{"formula": "amorphous Zn46Sn30Ga24 oxide", "xc": "ML-r2SCAN+rVV10", "remark": "a learned potential made the glass", "mean cation coordination number": 4.86}
{"formula": "V2Mn2Co2GeAl", "sg": "P-4m2", "xc": "ML-r2SCAN", "spin polarization at E_F [%]": 94}
{"formula": "IrNi4Ga2Al3Ti12", "sg": "I4mm", "xc": "ML-r2SCAN", "R(550 nm) [%]": 54.3}
{"formula": "lanthanum selenate", "sg": "Pbcn", "xc": "ML-HSE06", "predicted E_g (direct) [eV]": 6.39}
{"formula": "Bi5MgB7O16", "sg": "P4/mmm", "xc": "ML-r2SCAN", "hole density-of-states effective mass [m0]": 2.07}
{"formula": "Hf3YSi2C2", "sg": "P3m1", "case": "neutral carbon-site vacancy, carbon-rich environment", "xc": "ML-r2SCAN", "total magnetic moment change ΔM [μ_B]": 0.01}
{"formula": "SrBi", "sg": "C2/m", "xc": "ML-r2SCAN+rVV10", "imaginary part of the dielectric constant due to interband transitions at 0.5 eV": 4.22}
{"formula": "ScB2(10−11) covered by CuPd(110)", "xc": "ML-r2SCAN+rVV10", "equilibrium interface separation d_eq [Å]": 1.83}